# Values estimated by a neural network for materials that may not exist

AgLuTe2 (I-42d) was studied in ML-r2SCAN meta-GGA, where its mean lattice thermal conductivity with one isotope of each element at 300 K by the Boltzmann equation in r2SCAN equals 0.68 W/(m K).

Within ML-r2SCAN+rVV10, ordered MgSiAs₁.₅P₀.₅ (P1, no. 1) (absolute temperature 300 K) is found to have an isotopically pure lattice thermal conductivity of 16.9 W/(m K).

EuF₃ (P2₁/m, no. 11) (absolute temperature 300 K) was studied in ML-r2SCAN+rVV10, where its isotopically pure lattice thermal conductivity equals 3.9 W/(m K).

fergusonite ErTaO₄ (C2/c, no. 15) was studied in ML-r2SCAN meta-GGA, where its mean lattice thermal conductivity with one isotope of each element at 300 K by the Boltzmann equation in r2SCAN equals 5.9 W/(m K).

BaLa₄Cr₄TiO₁₅ (Cmmm, no. 65) (absolute temperature 300 K) was studied in ML-r2SCAN+U, where its isotopically pure lattice thermal conductivity equals 5.1 W/(m K).

Zn₂ScO₂N (Cmc2₁, no. 36) was studied in ML-r2SCAN meta-GGA, where its mean lattice thermal conductivity with one isotope of each element at 300 K by the Boltzmann equation in r2SCAN equals 19.4 W/(m K).

CoSb₂S₈O₇ (Pnc2, no. 30) (absolute temperature 300 K) was studied in ML-r2SCAN meta-GGA, where its isotopically pure lattice thermal conductivity equals 0.87 W/(m K).

ZrWSe2S2 (P-6m2) (at 300 K) was studied in ML-r2SCAN+rVV10, where its isotopically pure lattice thermal conductivity equals 40 W/(m K).

Within ML-r2SCAN meta-GGA, TeSn₄O₁₀ (P4₂/mnm, no. 136) (temperature: 300) is found to have a mean lattice thermal conductivity with one isotope of each element at 300 K by the Boltzmann equation in r2SCAN of 17.5 W/(m K).

NaZn₂AuO₄ (C2/m, no. 12) (temperature: 300) was studied in ML-r2SCAN meta-GGA, where its mean lattice thermal conductivity with one isotope of each element at 300 K by the Boltzmann equation in r2SCAN equals 12.3 W/(m K).

AcSrPO (P4/nmm, no. 129) (temperature: 300) was studied in ML-r2SCAN meta-GGA, where its mean lattice thermal conductivity with one isotope of each element at 300 K by the Boltzmann equation in r2SCAN equals 4.7 W/(m K).

Within ML-r2SCAN meta-GGA, Mg₂Ge₂As₃N (C2, no. 5) (absolute temperature 300 K) is found to have an isotopically pure lattice thermal conductivity of 12.8 W/(m K).

RbMgF3 (Pm-3m) (at 300 K) was studied in ML-r2SCAN meta-GGA, where its isotopically pure lattice thermal conductivity equals 6.8 W/(m K).

ordered SrS₀.₂₅Se₀.₇₅ (R3m, no. 160) was studied in ML-r2SCAN+rVV10, where its mean lattice thermal conductivity with one isotope of each element at 300 K by the Boltzmann equation in r2SCAN equals 4.4 W/(m K).

MgCoFeO₄ (Imma, no. 74) was studied in ML-r2SCAN meta-GGA, where its mean lattice thermal conductivity with one isotope of each element at 300 K by the Boltzmann equation in r2SCAN equals 34 W/(m K).

Sr₃TeO₆ (R3̄, no. 148) (absolute temperature 300 K) was studied in ML-r2SCAN+U, where its isotopically pure lattice thermal conductivity equals 5.8 W/(m K).